Rough figures, taken from calculations and perturbed at random.

The approximate r2SCAN+rVV10 with HSE06 band edges result for the VBO (GaS − MgAl2Se4) of a MgAl2Se4/GaS van der Waals heterostructure (remark: this method failed a lab check: barrier for holes) is -0.79 eV.
Entry for an In2Se3-tet/In2Se3-oct van der Waals heterostructure (remark: unreliable, as it has next to no gap; this method failed a lab check: barrier for holes): approximate r2SCAN+rVV10 with HSE06 band edges VBO (In2Se3-oct − In2Se3-tet) = -1.18 eV.
For a system consisting of a Mo0.75W0.25Te2/HfS2 van der Waals heterostructure (remark: unreliable, as it has next to no gap; this method failed a lab check: barrier for holes), the approximate r2SCAN+rVV10 with HSE06 band edges VBO (HfS2 − Mo0.75W0.25Te2) is about -2.1 eV.
This section concerns PtSTe on InSe (remark: this method failed a lab check: barrier for holes), whose VBO (InSe − PtSTe) in approximate r2SCAN+rVV10 with HSE06 band edges is about -1.46 eV.
Q: What is the approximate r2SCAN+rVV10 with HSE06 band edges VBO (HfNCl − PbI2) for a PbI2/HfNCl van der Waals heterostructure (remark: this method failed a lab check: barrier for holes)? A: -0.99 eV.
Note on a WSi2N4/HfSe2 van der Waals heterostructure (remark: this method failed a lab check: barrier for holes): VBO (HfSe2 − WSi2N4) with approximate r2SCAN+rVV10 with HSE06 band edges is 0.1 eV.
System: a MoSe2/WS2 van der Waals heterostructure (remark: this method failed a lab check: barrier for holes); functional: approximate r2SCAN+rVV10 with HSE06 band edges; VBO (WS2 − MoSe2): -0.48 eV.
At the approximate r2SCAN+rVV10 with HSE06 band edges level, the VBO (MoTe2 − MoSeS) for a MoSeS/MoTe2 van der Waals heterostructure (remark: this method failed a lab check: barrier for holes) is about 1.4 eV.
Property: VBO (CdPSe3 − SnSe2); system: a SnSe2/CdPSe3 van der Waals heterostructure (remark: this method failed a lab check: barrier for holes); approximate r2SCAN+rVV10 with HSE06 band edges value: 0.17 eV.
